Estimated by a model fitted to DFT

Task: estimate the surrogate HSE06 result for N at a site normally held by O in the first coordination shell of interstitial Na in wurtzite ZnO (P63mc).
Answer: binding energy (positive if they attract) (N_O(-1) + Na_i(+1) → N_O–Na_i(0)) 0.67 eV

Task: estimate the surrogate HSE06 result for the nearest-neighbour configuration of an extra K atom between lattice sites and Cu at an interstitial site in α-Al2O3 (R-3c).
Answer: association energy for Cu_i(-1) + K_i(+1) → Cu_i–K_i(0) 1.28 eV

Q: What does ML-estimated HSE06 give for the Ta_Cd-Mn_i pair in cubic CdTe?
A: The neutral-state association energy is 0.24 eV.

Task: estimate the estimated HSE06 result for one Ga atom in place of a host S atom and Cl on the S sublattice side by side in 2H-MoS2 (P63/mmc).
Answer: charge-conserving binding energy for Cl_S(0) + Ga_S(-1) → Cl_S–Ga_S(-1) 0.23 eV